Task: estimate the ML-r²SCAN+rVV10 with HSE06 band edges result for Pnma PtGe(011) on Pnma CuSbS2(001) (remark: this method failed a lab check).
Answer: electron barrier 0.55 eV

Q: What does ML-r²SCAN+rVV10 with HSE06 band edges give for Fm3̄m Pt(100)/P2₁ HfZrO₄(001) [ferroelectric hafnia (100)] (remark: this method failed a lab check)?
A: The electron barrier is 2.24 eV.

Task: estimate the ML-r²SCAN+rVV10 with HSE06 band edges result for P6₃/mmc Ti(0001)/Pnma BaCu₂S₂(001) (remark: this method failed a lab check).
Answer: electron barrier 1.12 eV

Q: What does ML-r²SCAN+rVV10 with HSE06 band edges give for I4̄ Zr₃Te(100)/Pm3̄m SrTiO₃(110) (remark: this method failed a lab check)?
A: The electron barrier is 0.04 eV.

Task: estimate the ML-r²SCAN+rVV10 with HSE06 band edges result for P3̄m1 ZrTe₂(0001)/P6₃/mmc SrAgP(101̄4) (remark: this method failed a lab check).
Answer: electron barrier 1.02 eV

Q: What does ML-r²SCAN+rVV10 with HSE06 band edges give for P3̄m1 Ta₂C(011̄1)/Pbam PbZrO₃(001) (remark: this method failed a lab check)?
A: The electron barrier is 0.46 eV.

Q: What does ML-r²SCAN+rVV10 with HSE06 band edges give for Fm3̄m TaC(100)/P3̄c1 Mg₄Nb₂O₉(0001) (remark: this method failed a lab check)?
A: The electron barrier is 1.37 eV.

Q: What does ML-r²SCAN+rVV10 with HSE06 band edges give for Immm Ti3B4(001) on Imma MgB7(011) (remark: this method failed a lab check)?
A: The electron barrier is 0.99 eV.

Task: estimate the ML-r²SCAN+rVV10 with HSE06 band edges result for I4/mcm Mo₂B(101)/P6₃/mmc BN(0001) (remark: this method failed a lab check).
Answer: electron barrier 2.03 eV

Q: What does ML-r²SCAN+rVV10 with HSE06 band edges give for Fm3̄m Co₂MnGa(110)/Cmcm Ta₃N₅(001) (remark: this method failed a lab check)?
A: The electron barrier is 0.38 eV.

Task: estimate the ML-r²SCAN+rVV10 with HSE06 band edges result for Fm3̄m TbTe(100)/Cmce Bi₂TeO₆(111) (remark: this method failed a lab check; 4f levels left out).
Answer: electron barrier -0.01 eV

Q: What does ML-r²SCAN+rVV10 with HSE06 band edges give for I4/mcm Ta₂B(101)/I4̄2d ZnGeAs₂(100) (remark: this method failed a lab check)?
A: The electron barrier is 0.63 eV.

Task: estimate the ML-r²SCAN+rVV10 with HSE06 band edges result for Cmcm HfGe₂(010)/R3̄m Sr₂NI(0001) (remark: this method failed a lab check).
Answer: electron barrier 0.71 eV

Task: estimate the ML-r²SCAN+rVV10 with HSE06 band edges result for Fm3̄m HfN(100)/F4̄3m InP(110) (remark: this method failed a lab check).
Answer: electron barrier 0.52 eV

Task: estimate the ML-r²SCAN+rVV10 with HSE06 band edges result for Cmcm TiSi2(010) on I-42d SiO2(101) (remark: this method failed a lab check).
Answer: electron barrier 2.92 eV

Task: estimate the ML-r²SCAN+rVV10 with HSE06 band edges result for Fm3̄m Au(111)/F4̄3m AlAs(110) (remark: this method failed a lab check).
Answer: electron barrier 1.00 eV

Task: estimate the ML-r²SCAN+rVV10 with HSE06 band edges result for Pm-3m VTc(100) on F-43m TbNiSb(110), fit 3 (remark: this method failed a lab check; 4f levels left out).
Answer: electron barrier 0.27 eV

Task: estimate the ML-r²SCAN+rVV10 with HSE06 band edges result for P6₃/mmc MnAs(101̄0)/P3̄m1 Ge₂As₂Te₅(0001) (remark: this method failed a lab check).
Answer: electron barrier 0.14 eV

Q: What does ML-r²SCAN+rVV10 with HSE06 band edges give for Pmmn Cu₃Al(001)/Fm3̄m HfO₂(111) (remark: this method failed a lab check)?
A: The electron barrier is 1.54 eV.

Q: What does ML-r²SCAN+rVV10 with HSE06 band edges give for Fm-3m Pb(110) on Fm-3m Rb2PbCl6(100) (remark: this method failed a lab check)?
A: The electron barrier is 0.27 eV.

Q: What does ML-r²SCAN+rVV10 with HSE06 band edges give for Pm3̄n Nb₃Pt(100)/Fm3̄m BaO(100), coincidence cell 2 (remark: this method failed a lab check)?
A: The electron barrier is 0.24 eV.

Q: What does ML-r²SCAN+rVV10 with HSE06 band edges give for Fm-3m Rh(100) on I4/mmm Ca4As2O(001) (remark: this method failed a lab check)?
A: The electron barrier is 0.33 eV.

Task: estimate the ML-r²SCAN+rVV10 with HSE06 band edges result for Pnnm CuSe₂(010)/Fm3̄m ZrO₂(110) (remark: this method failed a lab check).
Answer: electron barrier 3.53 eV

Task: estimate the ML-r²SCAN+rVV10 with HSE06 band edges result for P6₃/mcm Ti₅Si₃(0001)/F4̄3m InP(110) (remark: this method failed a lab check).
Answer: electron barrier 0.41 eV

Q: What does ML-r²SCAN+rVV10 with HSE06 band edges give for Fm3̄m Ni(100)/Cmc2₁ Rb₂S₃(010) (remark: this method failed a lab check)?
A: The electron barrier is 0.63 eV.

Q: What does ML-r²SCAN+rVV10 with HSE06 band edges give for Fm3̄m HoAs(100)/I4̄2d CuAlSe₂(103) (remark: this method failed a lab check; 4f levels left out)?
A: The electron barrier is 1.23 eV.

Task: estimate the ML-r²SCAN+rVV10 with HSE06 band edges result for P4/mmm MnAl(201)/Cmcm Gd₃NbO₇(111), coincidence cell 4 (remark: this method failed a lab check; 4f levels left out).
Answer: electron barrier 0.56 eV

Task: estimate the ML-r²SCAN+rVV10 with HSE06 band edges result for I4/mcm V₅Si₃(110)/Pm3̄m SrTiO₃(100) (remark: this method failed a lab check).
Answer: electron barrier 0.25 eV

Q: What does ML-r²SCAN+rVV10 with HSE06 band edges give for Pnma Ni₂Ge(001)/P6₃mc AlN(112̄0) (remark: this method failed a lab check)?
A: The electron barrier is 2.98 eV.

Task: estimate the ML-r²SCAN+rVV10 with HSE06 band edges result for P6322 Ni3N(0001) on P-1 Te3SeO8(001) (remark: this method failed a lab check).
Answer: electron barrier 1.58 eV

Task: estimate the ML-r²SCAN+rVV10 with HSE06 band edges result for P6₃/mmc Pt₂B(0001)/C2/c ZnSiO₃(100) (remark: this method failed a lab check).
Answer: electron barrier 2.61 eV

Q: What does ML-r²SCAN+rVV10 with HSE06 band edges give for Fm3̄m NbN(100)/Pnma SrCO₃(100) (remark: this method failed a lab check)?
A: The electron barrier is 1.58 eV.